ML estimates for materials that may not exist (not calculations)

Formula, Symmetry, Method, me* in the ab plane [m0]
rhombohedral Sr3Fe2Rh3F24 (strontium iron rhodium fluoride), "R-3, rhombohedral", ML-r2SCAN+U, 25.3
Ca3V2Se8, R-3m, ML-r2SCAN+rVV10, 1.99
tetragonal Cs2UOI5, "I4mm, tetragonal", ML-r2SCAN+U, 11.0
tetragonal Sr8AuP5 (strontium gold phosphide), "I-4, tetragonal", ML-r2SCAN+rVV10, 3.4
Ag3TaSe3S, R3m, ML-r2SCAN+rVV10, 0.96
RaZrCl6, R-3m, ML-r²SCAN, 2.42
trigonal TlPbKF6 (thallium lead potassium fluoride), "P312, trigonal", ML-r²SCAN, 1.33
trigonal lithium hexafluorotitanate, "P-3m1, trigonal", ML-r²SCAN, 18.6
trigonal FrBiMgBr6 (francium bismuth magnesium bromide), "P312, trigonal", ML-r2SCAN+rVV10, 1.15
K2LiV3F12, R-3, ML-r2SCAN+U, 28.2
tetragonal Ag3Be2In3Te8 (silver beryllium indium telluride), "P-4, tetragonal", ML-r2SCAN+rVV10, 0.134
RbMgF3, P63/mmc, ML-r²SCAN, 0.48
Na4In3GaO8, R-3m, ML-r²SCAN, 0.30
trigonal KRbPaCl6 (potassium rubidium protactinium chloride), "P-3m1, trigonal", ML-r2SCAN+rVV10, 24.8
BaMgZrCl6, P-31c, ML-r2SCAN+U, 8.6
tetragonal Ra4NbZn3F18 (radium niobium zinc fluoride), "I4/mmm, tetragonal", ML-r²SCAN, 13.9
tetragonal HgMgS2 (mercury magnesium sulfide), "P-4m2, tetragonal", ML-r2SCAN+rVV10, 0.190
rhombohedral RbScS2 (rubidium scandium sulfide), "R-3m, rhombohedral", ML-r2SCAN+rVV10, 0.58
trigonal CsSrIrF6 (cesium strontium iridium fluoride), "P312, trigonal", ML-r²SCAN, 5.9
trigonal TlCdAsBr6, "P312, trigonal", ML-r2SCAN+rVV10, 1.01
La3CoGa2O9, P-3m1, ML-r2SCAN+U, 0.90
Eu6WO12, R-3, ML-r²SCAN, 19.1
rhombohedral NaK(ClO4)2, "R-3m, rhombohedral", ML-r²SCAN, 0.61
trigonal LiAuNb2Se4 (lithium gold niobium selenide), "P-3m1, trigonal", ML-r²SCAN, 0.57